crystal, space group, case, method, remark, result
CuAu(101) on AlN(11−20) (wurtzite structure), -, -, ML-r2SCAN+rVV10 with HSE06 band edges, -, Schottky barrier Φ_n 3.21 eV
K2MgBr4, Cmmm, K on the Mg site, ML-r2SCAN with HSE06 band edges, further charges may be stable, ε(0/-) − E_v 1.55 eV
RbCaY2In3Se8, Cc, Mg dopant on an In site, ML-DFT-HSE06, further charges may be stable, ε(0/-) − E_v 0.41 eV
BaMg(SeO3)2, Pnma, -, ML-DFT-r2SCAN, -, ion-clamped dielectric constant (r²SCAN) 3.09
glassy Al13.5Si13.2Hf8.9O64.4, -, -, ML-r2SCAN+rVV10, a learned potential made the glass, E_form -3.22 eV per atom
ZrBi4, I-42m, "zirconium–bismuth anti-site defect pair, charge: 0", ML-r2SCAN+rVV10, -, total energy change on exchanging the positions of two nearby atoms 1.95 eV
Li2RaNH, Cmcm, -, ML-DFT-r2SCAN, -, ΔE_f -0.46 eV per atom
Ca6Cu23, Fm-3m, -, ML-r2SCAN+rVV10, -, shear modulus 38.0 GPa
(101)-oriented CsHgBr3 surface, Pnma, -, ML-r2SCAN+rVV10, -, IP 6.38 eV
(110)-oriented MnPd7As2Te2 surface, I4/mmm, -, ML-DFT-r2SCAN, -, energy of fluorine adsorption with the regularized-restored SCAN (r²SCAN) functional -0.28 eV
Mg16Al13, Cm, (110) surface, ML-RPBE, -, ΔE_H (RPBE) -0.14 eV
interface of CaZr0.5Hf0.5O3 with BaSn0.5Ge0.5O3 grown on Ba0.5Pb0.5HfO3(001), -, -, an ML model of a dielectric-dependent hybrid+SOC, this method failed a lab check, CBM of BaSn0.5Ge0.5O3 relative to CaZr0.5Hf0.5O3 -4.04 eV
(110)-oriented Y6Sc23 surface, Fm-3m, -, ML-DFT-r2SCAN, -, surface energy 1.23 J/m2
PtRh3Si4, P21/m, (001) surface, ML-DFT-r2SCAN, -, work function φ 4.64 eV
Ca2Ni12As7, P-6, -, ML-DFT-r2SCAN, -, shear modulus 45.1 GPa
(111)-oriented NiCu2N surface, P4/mmm, -, ML-DFT-r2SCAN, -, work function φ 5.27 eV